Compound  Functional  Specific interface energy γi [J m-2]
Gd contact on N-terminated diamond(100)  ML-DFT (r2SCAN)  0.13
K contact on GaN(10-10)  ML-DFT (r2SCAN)  1.45
RhBi on InP(110)  ML-DFT (r2SCAN)  0.30
Rh2P contact on In2AsP(001)  ML-DFT (r2SCAN)  0.90
TiGe2 contact on InP(100)  ML-DFT (r2SCAN)  0.77
Ni4B3 contact on ZnO(000-1)  ML-DFT (r2SCAN)  1.25
Ca2N contact on InGaAs2(001)  ML-DFT (r2SCAN)  -0.95
LuSi contact on AlN(0001)  ML-DFT (r2SCAN)  1.83
Y5Sn3 contact on CdSe(000-1)  ML-DFT (r2SCAN)  -1.64
Nb contact on H-terminated diamond(110)  ML-DFT (r2SCAN)  1.40
Yb3Si5 contact on AlN(0001)  ML-DFT (r2SCAN)  1.77
V contact on AlGaN2(0001)  ML-DFT (r2SCAN)  -0.76
NiSi2 contact on diamond(110)  ML-DFT (r2SCAN)  3.53
Zr3Ir contact on CdSe(000-1)  ML-DFT (r2SCAN)  -0.80
TiCu contact on ZnS(001)  ML-DFT (r2SCAN)  -0.52
ZrAs on InAlAs2(110)  ML-DFT (r2SCAN)  0.86
ZrNi on Si(001), with segregated Ag  ML-DFT (r2SCAN)  0.02
MoN contact on Si(100), with segregated Se  ML-DFT (r2SCAN)  -2.60
Ti3SiC2 contact on O-terminated diamond(100)  ML-DFT (r2SCAN)  -6.27
Re3B on Ga2AsSb(110)  ML-DFT (r2SCAN)  1.66
Ti2N contact on AlP(110)  ML-DFT (r2SCAN)  1.20
Zr5Ge3 contact on AlP(110)  ML-DFT (r2SCAN)  0.57
Ta2Co contact on GaN(0001)  ML-DFT (r2SCAN)  0.94
Nb2Se3 contact on AlN(10-10)  ML-DFT (r2SCAN)  2.17